{"compound": "Fr4Ca2Cl10F5", "space_group": "Ibam, orthorhombic", "system": "(110) surface plane", "method": "ML-r2SCAN+rVV10", "work function [eV]": 6.04}
{"compound": "NbSb3", "space_group": "R-3m, rhombohedral", "system": "(10-11) surface plane", "method": "ML-DFT (r2SCAN)", "work function [eV]": 4.59}
{"compound": "LaCu3Al2", "space_group": "Cmmm", "system": "(110) surface", "method": "ML-DFT (r2SCAN)", "work function [eV]": 3.21}
{"compound": "Ir5Si", "space_group": "C2/m, monoclinic", "system": "(13-1) surface plane", "method": "ML-DFT (r2SCAN)", "work function [eV]": 5.34}
{"compound": "Al8Sn3N4", "space_group": "R-3m, rhombohedral", "system": "(10-14) surface plane", "method": "ML-DFT (r2SCAN)", "work function [eV]": 4.08}
{"compound": "LiBi", "space_group": "P4/nmm", "system": "(211) surface", "method": "ML-r2SCAN+rVV10", "work function [eV]": 3.88}
{"compound": "LaPd4Ag2", "space_group": "I4/mmm, tetragonal", "system": "(110) surface plane", "method": "ML-DFT (r2SCAN)", "work function [eV]": 4.08}
{"compound": "ZrRuAl", "space_group": "Cmcm, orthorhombic", "system": "(001) surface plane", "method": "ML-DFT (r2SCAN)", "work function [eV]": 3.98}
{"compound": "Mg3IrIn", "space_group": "Cmcm, orthorhombic", "system": "(023) surface plane", "method": "ML-DFT (r2SCAN)", "work function [eV]": 3.63}
{"compound": "PdGeAs2", "space_group": "Cc", "system": "(100) surface", "method": "ML-r2SCAN+rVV10", "work function [eV]": 4.98}
{"compound": "Pm4Si3", "space_group": "I-43d", "system": "(110) surface", "method": "ML-DFT (r2SCAN)", "work function [eV]": 2.82}
{"compound": "Hf2Cu6Sn3Te4S9", "space_group": "Pmmm, orthorhombic", "system": "(112) surface plane", "method": "ML-DFT (r2SCAN)", "work function [eV]": 5.18}
{"compound": "ZrPd2", "space_group": "P6_222, hexagonal", "system": "(0001) surface plane", "method": "ML-DFT (r2SCAN)", "work function [eV]": 4.16}
{"compound": "LiPd4Ag", "space_group": "P-6m2, hexagonal", "system": "(10-10) surface plane", "method": "ML-DFT (r2SCAN)", "work function [eV]": 4.50}
{"compound": "Nd5Tl3", "space_group": "I4/mcm, tetragonal", "system": "(101) surface plane", "method": "ML-DFT (r2SCAN)", "work function [eV]": 3.27}
{"compound": "Ti7Zn13", "space_group": "P4/mmm, tetragonal", "system": "(115) surface plane", "method": "ML-DFT (r2SCAN)", "work function [eV]": 4.29}
{"compound": "Hf2Cr2Pt3", "space_group": "F-43m, cubic", "system": "(110) surface plane", "method": "ML-DFT (r2SCAN)", "work function [eV]": 4.18}
{"compound": "LaCoAl", "space_group": "Pnma, orthorhombic", "system": "(101) surface plane", "method": "ML-DFT (r2SCAN)", "work function [eV]": 2.51}
{"compound": "Hf3CN", "space_group": "Pnma, orthorhombic", "system": "(001) surface plane", "method": "ML-DFT (r2SCAN)", "work function [eV]": 3.25}
{"compound": "Ga4BiSb3", "space_group": "P-43m", "system": "(331) surface", "method": "ML-DFT (r2SCAN)", "work function [eV]": 4.40}
{"compound": "Ti4Rh7Si6", "space_group": "Im-3m", "system": "(211) surface", "method": "ML-DFT (r2SCAN)", "work function [eV]": 4.37}
{"compound": "Hf6ON2", "space_group": "P-31m, trigonal", "system": "(0001) surface plane", "method": "ML-DFT (r2SCAN)", "work function [eV]": 4.27}
{"compound": "Ba2Mg12Zn5", "space_group": "R-3m, rhombohedral", "system": "(10-11) surface plane", "method": "ML-DFT (r2SCAN)", "work function [eV]": 3.11}
{"compound": "Y2Fe3Co", "space_group": "R-3m, rhombohedral", "system": "(10-11) surface plane", "method": "ML-DFT (LDA)", "work function [eV]": 3.05}